Estimates for ideal, clean interfaces

We ran estimated r2SCAN+rVV10 on a cubic FeRh(100)/cubic Bi2Ir2O7(100) junction and found that its work of separation is 4.16 J/m^2.
We ran estimated r2SCAN+rVV10 on a cubic Ta(100)/monoclinic As2Te3(100) junction (remark: this method failed a lab check: work of separation) and found that its work of separation is 3.63 J/m^2.
We ran estimated r2SCAN+rVV10 on Im-3m Na(110) on Pmmn Cu3Ge(001) and found that its work of separation is 1.29 J/m^2.
We ran estimated r2SCAN+rVV10 on a monoclinic HfS3(001)/cubic Y2O3(110) junction and found that its work of separation is 0.57 J/m^2.
When a cubic CoSi2(110)/hexagonal Sr(0001) junction is calculated with estimated r2SCAN+rVV10, the work of separation is 2.37 J/m^2.
We ran estimated r2SCAN+rVV10 on a cubic TlCl(110)/tetragonal Rb2HgO2(110) junction and found that its work of separation is 0.48 J/m^2.
We ran estimated r2SCAN+rVV10 on a cubic Pb(111)/orthorhombic NiSi(111) junction and found that its work of separation is 2.11 J/m^2.
When Pm-3m HfIr3(110) on Pnma CaSnO3(010) is calculated with estimated r2SCAN+rVV10 (remark: this method failed a lab check: work of separation), the work of separation is 3.12 J/m^2.
We ran estimated r2SCAN+rVV10 on an orthorhombic TaB(111)/tetragonal WSi2(101) junction and found that its work of separation is 3.78 J/m^2.
When a cubic Nb(110)/cubic AlAs(111)A junction is calculated with estimated r2SCAN+rVV10 (remark: this method failed a lab check: work of separation), the work of separation is 2.73 J/m^2.
When a hexagonal MnTe(10-10)/monoclinic Zn2V2O7(111) junction is calculated with estimated r2SCAN+rVV10, the work of separation is 0.92 J/m^2.
When Pt3Sn(111) on BaO-ended BaSnO3(001) (cubic perovskite structure) is calculated with estimated r2SCAN+rVV10 (remark: this method failed a lab check: a work of adhesion's change between two substrates), the work of separation is 0.76 J/m^2.